The room-temperature ML-estimated Youngs modulus of TiBe13Co3Ni7 comes to 311 gigapascals.
The room-temperature ML-estimated Youngs modulus of NdO2Fe2 comes to 146 gigapascals.